ML-r2SCAN meta-GGA predicts that H solute in Au at 450 K has a ΔG$_{seg}$ at grain boundaries of -0.15 eV. ML-r2SCAN meta-GGA predicts that In solute in Mo at 500 K has a ΔG$_{seg}$ at grain boundaries of -0.95 eV. ML-r2SCAN meta-GGA predicts that Zn in Pt at 500 K has a ΔG$_{seg}$ at grain boundaries of 0.01 eV. ML-r2SCAN meta-GGA predicts that Mn solute in Co at 550 K has a ΔG$_{seg}$ at grain boundaries of -0.25 eV. ML-r2SCAN meta-GGA gives P solute in Ru at 900 K a ΔG$_{seg}$ at grain boundaries of -1.38 eV. ML-r2SCAN meta-GGA gives Cd solute in Ni at 450 K a ΔG$_{seg}$ at grain boundaries of -0.74 eV. ML-r2SCAN meta-GGA gives Bi solute in Mo at 600 K a ΔG$_{seg}$ at grain boundaries of -1.64 eV. ML-r2SCAN meta-GGA predicts that Mg solute in Ni at 800 K has a ΔG$_{seg}$ at grain boundaries of -0.55 eV. ML-r2SCAN meta-GGA gives Sb solute in Au at 750 K a ΔG$_{seg}$ at grain boundaries of -0.34 eV. ML-r2SCAN meta-GGA predicts that Li solute in Pt at 900 K has a ΔG$_{seg}$ at grain boundaries of 0.04 eV. ML-r2SCAN meta-GGA predicts that Sr solute in Pd at 600 K has a ΔG$_{seg}$ at grain boundaries of -1.07 eV. ML-r2SCAN meta-GGA predicts that Cr solute in Ir at 700 K has a ΔG$_{seg}$ at grain boundaries of -0.11 eV. ML-r2SCAN meta-GGA predicts that Li in Cu at 850 K has a ΔG$_{seg}$ at grain boundaries of -0.23 eV. ML-r2SCAN meta-GGA gives Ge solute in Cu at 900 K a ΔG$_{seg}$ at grain boundaries of -0.37 eV. ML-r2SCAN meta-GGA predicts that Fe solute in Ru at 600 K has a ΔG$_{seg}$ at grain boundaries of -0.28 eV. ML-r2SCAN meta-GGA gives Zr in Au at 700 K a ΔG$_{seg}$ at grain boundaries of -0.19 eV. ML-r2SCAN meta-GGA gives B solute in Ni at 450 K a ΔG$_{seg}$ at grain boundaries of -1.63 eV. ML-r2SCAN meta-GGA predicts that Hg in Al at 450 K has a ΔG$_{seg}$ at grain boundaries of -0.45 eV. ML-r2SCAN meta-GGA predicts that Mn solute in Al at 450 K has a ΔG$_{seg}$ at grain boundaries of -0.10 eV. ML-r2SCAN meta-GGA predicts that V in Al at 600 K has a ΔG$_{seg}$ at grain boundaries of -0.22 eV. ML-r2SCAN meta-GGA predicts that Pb solute in Ti at 650 K has a ΔG$_{seg}$ at grain boundaries of -0.35 eV. ML-r2SCAN meta-GGA predicts that Ir solute in Pt at 700 K has a ΔG$_{seg}$ at grain boundaries of 0.05 eV. ML-r2SCAN meta-GGA gives Se in Co at 550 K a ΔG$_{seg}$ at grain boundaries of -0.79 eV. ML-r2SCAN meta-GGA gives Bi in W at 800 K a ΔG$_{seg}$ at grain boundaries of -2.31 eV. ML-r2SCAN meta-GGA predicts that magnesium in hexagonal close-packed cobalt at 450 K has a ΔG$_{seg}$ at grain boundaries of -0.48 eV. ML-r2SCAN meta-GGA gives Nb solute in Pd at 900 K a ΔG$_{seg}$ at grain boundaries of -0.07 eV. ML-r2SCAN meta-GGA gives Ca in Ta at 600 K a ΔG$_{seg}$ at grain boundaries of -1.18 eV. ML-r2SCAN meta-GGA gives Mo solute in Ni at 600 K a ΔG$_{seg}$ at grain boundaries of -0.28 eV. ML-r2SCAN meta-GGA gives Ti solute in Pt at 650 K a ΔG$_{seg}$ at grain boundaries of 0.02 eV. ML-r2SCAN meta-GGA predicts that B in Al at 450 K has a ΔG$_{seg}$ at grain boundaries of -0.86 eV. ML-r2SCAN meta-GGA predicts that Ta solute in Ni at 800 K has a ΔG$_{seg}$ at grain boundaries of -0.50 eV. ML-r2SCAN meta-GGA predicts that I in Cu at 600 K has a ΔG$_{seg}$ at grain boundaries of -1.28 eV.